Surrogate-model predictions

| formula | method | work per unit area to separate the interface into two free surfaces [J/m²] |
|---|---|---|
| I4/mmm Dy2O2Te(103) on F-43m InP(110) | estimated r2SCAN+rVV10 | 0.7 |